Estimated by a model fitted to DFT

{"compound": "orthorhombic Cu₂GeTe₃(101)/hexagonal BN(0001) stack", "method": "ML-r2SCAN+rVV10", "remark": "this method failed a lab check: work of separation", "ideal work of separation (W_sep) [J/m2]": 0.26}
{"compound": "tetragonal NbAs(103)/orthorhombic NiSi(001) stack", "method": "ML-r2SCAN+rVV10", "ideal work of separation (W_sep) [J/m2]": 2.59}
{"compound": "cubic ZrMo₂(111)/cubic CaTe(100) stack", "method": "ML-r2SCAN+rVV10", "remark": "this method failed a lab check: work of separation", "ideal work of separation (W_sep) [J/m2]": 1.55}
{"compound": "cubic YIr₂(110)/hexagonal BaAg₅(112̄1) stack", "method": "ML-r2SCAN+rVV10", "ideal work of separation (W_sep) [J/m2]": 2.57}
{"compound": "hexagonal Ru(0001)/antiperovskite Ti₃InN(100) stack", "method": "ML-r2SCAN+rVV10", "ideal work of separation (W_sep) [J/m2]": 4.53}
{"compound": "β-MoTe₂(001)/α-V₃S(110) stack", "method": "ML-r2SCAN+rVV10", "ideal work of separation (W_sep) [J/m2]": 1.38}
{"compound": "cubic ZrRu(100)/α-Ta(110) stack", "method": "ML-r2SCAN+rVV10", "ideal work of separation (W_sep) [J/m2]": 5.37}
{"compound": "NiAl(110)–Pd-terminated PdCoO₂(0001) (delafossite type) interface", "method": "ML-r2SCAN+rVV10", "remark": "this method has passed no lab check, and failed one on pairs that react", "separation work [J/m2]": 4.85}
{"compound": "cubic ScPd₃(100)/hexagonal WC(101̄0) stack", "method": "ML-r2SCAN+rVV10", "ideal work of separation (W_sep) [J/m2]": 4.59}
{"compound": "tetragonal BaSrTi₂O₆(100) [perovskite (110)]/tetragonal CdZnTe₂(100) [zincblende (110)] stack", "method": "ML-r2SCAN+rVV10", "ideal work of separation (W_sep) [J/m2]": 0.67}
{"compound": "α-Al(100)/cubic Laves phase ScNi₂(110) stack", "method": "ML-r2SCAN+rVV10", "ideal work of separation (W_sep) [J/m2]": 3.8}
{"compound": "fluorite-type DyH₂(110)/spinel Ag₂MoO₄(110) stack", "method": "ML-r2SCAN+rVV10", "remark": "this method failed a lab check: work of separation", "ideal work of separation (W_sep) [J/m2]": 2.58}